Surrogate-model predictions

With ML-r²SCAN+rVV10, we obtain for Fd-3m LuIr2(100) on Fm-3m Co2MnSi(111) a work of separation of 4.28 J/m^2. With ML-r²SCAN+rVV10, we obtain for the interface between Ce (111) and Pb-ended PbTiO₃ (100) (tetragonal perovskite type) (remark: this method failed a lab check: a work of adhesion's change between two substrates) a work of separation of 1.41 J/m^2. With ML-r²SCAN+rVV10, we obtain for Fm-3m Au(111) on Pnma Ru4Si3(001) a work of separation of 2.91 J/m^2. With ML-r²SCAN+rVV10, we obtain for a tetragonal Mo₃B₂ (201)/monoclinic TaSb₂ (201̄) stack a work of separation of 2.23 J/m^2. Calculations on a tetragonal Pd₄Se (001)/monoclinic Sr₂B₂O₅ (001) stack with ML-r²SCAN+rVV10 (remark: this method failed a lab check: work of separation) yield a work of separation of 1.1 J/m^2. With ML-r²SCAN+rVV10, we obtain for I-4 ZnGa2Te4(100) on P-43m Cu3TaTe4(100) a work of separation of 0.44 J/m^2. With ML-r²SCAN+rVV10, we obtain for Fm-3m Au(110) on I41/amd ScVO4(110) (remark: this method failed a lab check: work of separation) a work of separation of 0.58 J/m^2. Calculations on a face-centered cubic Al (100)/cubic KMgF₃ (100) stack with ML-r²SCAN+rVV10 (remark: this method failed a lab check: work of separation) yield a work of separation of 0.35 J/m^2. Calculations on an orthorhombic HfSi (110)/rhombohedral InF₃ (101̄4) stack with ML-r²SCAN+rVV10 (remark: this method failed a lab check: work of separation) yield a work of separation of 2.06 J/m^2. Calculations on a tetragonal V₃B₂ (100)/tetragonal Ti₂N (110) stack with ML-r²SCAN+rVV10 yield a work of separation of 4.77 J/m^2. With ML-r²SCAN+rVV10, we obtain for a tetragonal SrHCl (001)/trigonal SrZn₂P₂ (0001) stack a work of separation of 0.29 J/m^2. Calculations on a tetragonal MoO₂ (100)/cubic Laves phase MgCu₂ (111) stack with ML-r²SCAN+rVV10 yield a work of separation of 2.08 J/m^2. With ML-r²SCAN+rVV10, we obtain for P63/mmc Ru2B3(10-12) on Pnma PdSi(101) a work of separation of 3.17 J/m^2. Calculations on a tetragonal InGaP₂ (100) [zincblende (110)]/C54 RuAl₂ (001) stack with ML-r²SCAN+rVV10 yield a work of separation of 1.76 J/m^2. Calculations on the interface between Ni (111) and LiYF₄ (101) (scheelite type) with ML-r²SCAN+rVV10 (remark: this method failed a lab check: a work of adhesion's change between two substrates) yield a work of separation of 0.54 J/m^2. With ML-r²SCAN+rVV10, we obtain for C2/m Hf2Te(100) on P4/mmm TiAl(101) a work of separation of 2.32 J/m^2. With ML-r²SCAN+rVV10, we obtain for Pm-3m PbTiO3(110) on Cmcm DyCl3(001) a work of separation of 0.48 J/m^2. Calculations on an orthorhombic LaOS (201)/cubic SrS (100) stack with ML-r²SCAN+rVV10 yield a work of separation of 0.69 J/m^2. With ML-r²SCAN+rVV10, we obtain for a rhombohedral NiS (022̄1)/cubic BaMoO₃ (100) stack a work of separation of 1.51 J/m^2. Calculations on a CsCl-type ErMg (110)/hexagonal Cd (0001) stack with ML-r²SCAN+rVV10 yield a work of separation of 1.82 J/m^2. With ML-r²SCAN+rVV10, we obtain for a tetragonal TiAl₃ (112)/hexagonal Nb₂AlC (0001) stack a work of separation of 4.21 J/m^2. Calculations on a hexagonal Ta₂GaC (0001)/cubic Nb₃Sn (110) stack with ML-r²SCAN+rVV10 yield a work of separation of 4.6 J/m^2. Calculations on a tetragonal YSi₂ (001)/cubic Co₂MnGa (110) stack with ML-r²SCAN+rVV10 yield a work of separation of 3.27 J/m^2. With ML-r²SCAN+rVV10, we obtain for a rhombohedral RbLaSe₂ (112̄0)/trigonal Li₂CeP₂ (101̄1) stack a work of separation of 0.71 J/m^2. Calculations on a rhombohedral RbTmS₂ (0001)/orthorhombic BaZnOS (110) stack with ML-r²SCAN+rVV10 yield a work of separation of 0.65 J/m^2. Calculations on Cmc21 BaZnF4(010) on Fm-3m PbS(100) with ML-r²SCAN+rVV10 yield a work of separation of 0.5 J/m^2. With ML-r²SCAN+rVV10, we obtain for a cubic VN (100)/B2 NdHg (111) stack a work of separation of 1.77 J/m^2. Calculations on P6/mmm ZrB2(11-20) on Immm Sr2PdO3(001) with ML-r²SCAN+rVV10 (remark: this method failed a lab check: work of separation) yield a work of separation of 1.97 J/m^2. With ML-r²SCAN+rVV10, we obtain for a cubic ScPt₃ (111)/rhombohedral PdCoO₂ (0001) stack a work of separation of 4.72 J/m^2. With ML-r²SCAN+rVV10, we obtain for a cubic Ir (110)/cubic Pd₃Sn (110) stack a work of separation of 4.95 J/m^2. Calculations on Pm-3m TmIn3(110) on Fd-3m La2Zr2O7(110) with ML-r²SCAN+rVV10 (remark: this method failed a lab check: work of separation) yield a work of separation of 0.97 J/m^2. Calculations on F-43m InP(110) on Fd-3m Ge(100) with ML-r²SCAN+rVV10 yield a work of separation of 1.29 J/m^2.